- cubic LaMn<sub>3</sub>NiB<sub>7</sub>Ir<sub>20</sub> in No. 225: ML-r²SCAN, quasi-harmonic to first order r²SCAN orientation-averaged coefficient of linear thermal expansion at 300 K 7.4 ppm/K
- hexagonal CdMo<sub>4</sub>S<sub>8</sub> in No. 194, (20-21)-oriented surface: ML-r2SCAN ionisation energy 5.10 eV
- hexagonal SrGaBi in No. 194: ML-r2SCAN resistivity ρ at 300 K 75 μΩ cm
- In0.1875Al0.5625Ga0.25P/In0.3125Al0.4375Ga0.25As on GaAs(110): ML-HSE06 + spin-orbit coupling (remark: this method failed a lab check) band offset CBM(second layer) − CBM(first layer) 0.04 eV
- orthorhombic Mg<sub>2</sub>SBr<sub>2</sub> in No. 22: ML-r²SCAN+rVV10 formation energy per atom -1.60 eV atom⁻¹
- LiGa(110)/CuGaTe<sub>2</sub>(110): ML-r²SCAN+rVV10 with HSE06 band edges (remark: this method failed a lab check) φ<sub>Bn</sub> 0.54 eV
- Ce(111) deposited on KMgF<sub>3</sub>(110) (cubic perovskite structure): ML-r²SCAN+rVV10 (remark: this method failed a lab check) work of interfacial separation per unit area 0.83 J m-2
- monoclinic Be<sub>3</sub>H<sub>2</sub>Cl<sub>4</sub> in No. 5: ML-TASK predicted band-gap energy 7.42 eV
- MoNi3 on Ge(110): ML-r²SCAN with HSE06 band edges (remark: this method failed a lab check) φ<sub>Bn</sub> 0.54 eV
- SrAl2As2O7 in R32: ML-r2SCAN electronic contribution to the dielectric constant 2.90
- monoclinic Ba<sub>2</sub>PbGeO<sub>5</sub> in No. 4: ML-HSE06 predicted band-gap energy 4.15 eV
- monoclinic Zn<sub>2</sub>TiSe<sub>3</sub> in No. 12, (20-1)-oriented surface: an ML model of the study of adsorption in HSE06+D4 (starting from r²SCAN's structures) energy of adsorption of sulfur from D4-corrected HSE06 -0.57 eV
- monoclinic GaAl<sub>2</sub>Se<sub>3</sub> in No. 12: ML-r²SCAN+rVV10 formation energy per atom -0.77 eV atom⁻¹
- monolayer TiS<sub>3</sub> contacted by Td-WTe<sub>2</sub>: ML-r²SCAN+rVV10 unrelaxed work of adhesion 0.30 J m-2
- Sr3Al2S6 in C2/c: ML-HSE06 electronic contribution to the dielectric constant 4.24
- tetragonal NaLiB<sub>2</sub>Se<sub>4</sub> in No. 82: ML-r2SCAN predicted band-gap energy 2.70 eV